Estimates, from a fitted model

Columns: ML-estimated volume modulus [GPa]; ML-estimated Debye temperature [K]
Nd₄Cu₃O₁₀ 148 415
Mg₀.₉₇₅Bi₀.₀₀₂Fe₀.₁Si₀.₉₂₂O₂.₉₇₄ 153 757
Hf₂NdF₁₁ 63 329
CrVOs₂O₈ 230 514
CuIO₃ 38.2 249
Ta₀.₉Cr₀.₁C₁.₀₂ (Fm3̄m) 338 587
Ca₅Al₂CdP₆ 57 377
RbYb₃ 9.5 97.0
Mn₃H₁₀O₈ 41.9 462
YRu₄Sb₁₂ 100 271
MgSb₂ 34.5 208
BiNa₄NO₅ 34.6 281
Zn0.049Mn0.931Mg0.01Ca0.01CO3 112 523
SrNiS2 52 333
HgSe4Y2 61 186
H0.02Ti0.98N0.98 307 857
Ba2PO4 70 327
SnH 21.6 209
ordered GeTe₀.₅S₀.₅ 38.7 201
ZrTaVHf 118 184
Tb4Ti3S12 89 339
FeO₂Tl 66 245
Ni₄O₅ 169 531
Rb2MnV4O12 (P21/c) 46.0 321
AgS₂ 59 238
Na₂Sr(CO₃)₂ 49.6 385
Sn₀.₉Si₀.₁ 52 207
NaFe₂H₉ 33.5 467
Ba₀.₉₂Ni₄Sn₇.₂₁Sb₄.₇₉ 84 263
ReRuCoMn 241 404
Hf₃Mo₆Pd₄Pt₆ 240 315
Na2Zn(NO3)4 (P-1) 24.1 292